Predictions of a model fitted to DFT for known or invented materials (not simulated directly)

GaAs/In₀.₃₁₂₅Ga₀.₆₈₇₅As₀.₆₈₇₅Sb₀.₃₁₂₅ interface (substrate: GaAs(001)) by ML-HSE06 + SOC (remark: this method failed a lab check) -> valence band offset Ev(GaAs) − Ev(In₀.₃₁₂₅Ga₀.₆₈₇₅As₀.₆₈₇₅Sb₀.₃₁₂₅) -0.60 eV
In0.8125Ga0.1875As0.1875P0.8125/In0.25Ga0.75As on AlP0.125Sb0.875(001) by ML-HSE06 + SOC (remark: this method failed a lab check) -> valence band offset Ev(In₀.₈₁₂₅Ga₀.₁₈₇₅As₀.₁₈₇₅P₀.₈₁₂₅) − Ev(In₀.₂₅Ga₀.₇₅As) -0.36 eV
InAs0.5625P0.4375/In0.1875Ga0.8125P0.125Sb0.875 on InP(110) by ML-HSE06 + SOC (remark: this method failed a lab check) -> valence band offset Ev(InAs₀.₅₆₂₅P₀.₄₃₇₅) − Ev(In₀.₁₈₇₅Ga₀.₈₁₂₅P₀.₁₂₅Sb₀.₈₇₅) -0.86 eV
In0.4375Al0.5625As0.375P0.625/Al0.125Ga0.875As on GaAs(110) by ML-HSE06 + SOC (remark: this method failed a lab check) -> valence band offset Ev(In₀.₄₃₇₅Al₀.₅₆₂₅As₀.₃₇₅P₀.₆₂₅) − Ev(Al₀.₁₂₅Ga₀.₈₇₅As) -0.44 eV
GaAs/Si on AlAs(001) by ML-HSE06 + SOC (remark: this method failed a lab check) -> valence band offset Ev(GaAs) − Ev(Si) 0.09 eV
InGaAs (In content 87.5%)/AlAsSb (Sb content 75%) interface (substrate: In₀.₂₅Al₀.₇₅As(001)) by ML-HSE06 + SOC (remark: this method failed a lab check) -> valence band offset Ev(In₀.₈₇₅Ga₀.₁₂₅As) − Ev(AlAs₀.₂₅Sb₀.₇₅) -0.19 eV
InAsSb (Sb content 6.25%)/AlAs interface (substrate: GaSb(001)) by ML-HSE06 + SOC (remark: this method failed a lab check) -> valence band offset Ev(InAs₀.₉₃₇₅Sb₀.₀₆₂₅) − Ev(AlAs) 0.26 eV
Hg0.6875Cd0.3125S0.8125Se0.1875/Ge on Si0.375Ge0.625(001) by ML-HSE06 + SOC (remark: this method failed a lab check) -> valence band offset Ev(Hg₀.₆₈₇₅Cd₀.₃₁₂₅S₀.₈₁₂₅Se₀.₁₈₇₅) − Ev(Ge) -0.96 eV